Estimated by a model fitted to DFT

Task: estimate the estimated HSE06 result for Sb on Ga's site next to W on Ga's site in zinc-blende GaP (F-43m).
Answer: binding energy (positive if they attract) (Sb_Ga(0) + W_Ga(0) → Sb_Ga–W_Ga(0)) 0.31 eV

Q: What does ML-predicted HSE06 give for an interstitial Li atom paired with an interstitial Ni atom (Li_i–Ni_i) in diamond cubic Si?
A: The binding energy (positive if they attract) (between neutral defects) is 0.08 eV.

Task: estimate the ML-predicted HSE06 result for Ca on Si's site next to Li on Si's site in alpha-quartz SiO2 (P3221) (remark: shallow levels aren't counted).
Answer: transition level above valence band (+1/0) 1.61 eV

Q: What does ML-HSE06 give for Sn on the Si site paired with an interstitial Fe atom (Sn_Si–Fe_i) in beta-Si3N4 (remark: shallow levels aren't counted)?
A: The transition level above valence band (0/-1) is 3.92 eV.